ML estimates for real and hypothetical materials (not first-principles results):

Compound; Theory; Remark; Work of separation [J/m²]
bilayer HfS2; ML-r2SCAN+rVV10; this method failed a lab check; 0.27
bilayer Li3TeO3(OH); ML-r2SCAN+rVV10; this method failed a lab check; 0.29
bilayer CrPS3; ML-r2SCAN+rVV10; this method failed a lab check; 0.27
bilayer PtI2; ML-r2SCAN+rVV10; this method failed a lab check; 0.31
bilayer MoOSe; ML-r2SCAN+rVV10; this method failed a lab check; 0.35
bilayer NaNH3I; ML-r2SCAN+rVV10; this method failed a lab check; 0.28
bilayer LuSe3; ML-r2SCAN+rVV10; this method failed a lab check; 0.39
bilayer CrF4; ML-r2SCAN+rVV10; this method failed a lab check; 0.27
bilayer NbAsS4; ML-r2SCAN+rVV10; this method failed a lab check; 0.28
bilayer SeI2; ML-r2SCAN+rVV10; this method failed a lab check; 0.23
bilayer Nb2AgTe4; ML-r2SCAN+rVV10; this method failed a lab check; 0.45
bilayer AlS; ML-r2SCAN+rVV10; this method failed a lab check; 0.23
bilayer CuC2Se2O6F6; ML-r2SCAN+rVV10; this method failed a lab check; 0.20
bilayer BaSnF4; ML-r2SCAN+rVV10; this method failed a lab check; 0.32
bilayer CrCo2Te2; ML-r2SCAN+rVV10; this method failed a lab check; 0.40
bilayer MnCoTe4; ML-r2SCAN+rVV10; this method failed a lab check; 0.51